Predictions of a model fitted to DFT for possibly hypothetical materials (not simulated directly).

We ran ML-r²SCAN on the Bi–Li antisite pair in Bi3Li10Sb2S15 (space group Pn-3m, no. 224) (charge: 0) and found that its energy required to interchange two atoms on nearby lattice sites is 0.56 eV.
When a Ca5Sr4(301) slab (space group I4/mmm, no. 139) is calculated with ML-RPBE, the energy of carbon adsorption with the revised Perdew–Burke–Ernzerhof (RPBE) functional is 2.64 eV.
When Sn6InBiTe8 (space group P4_2/mmc, no. 131) is calculated with ML-r²SCAN, the rigidity modulus is 25.8 GPa.
When amorphous La2O3-HfO2-BaO (29 mol% La2O3 and 21.9 mol% BaO, balance HfO2) is calculated with ML-r2SCAN with HSE06's shift (remark: a learned potential made the glass; this method failed a lab check), the estimated Tauc gap is 5.24 eV.
We ran ML-r2SCAN+U on YMn2LiRb3F11 (space group C2/m, no. 12) and found that its rigidity modulus is 23.0 GPa.
We ran ML-r²SCAN on a Cu6Hf5(0001) slab (space group P-3m1, no. 164) and found that its γ_surf is 1.82 J m⁻².
When a Sn4TaTh(010) slab (space group Cmmm, no. 65) is calculated with ML-r²SCAN, the γ_surf is 0.74 J m⁻².
We ran ML-r²SCAN on a NiB contact to GaN(000-1) and found that its γ_int is 1.43 J m⁻².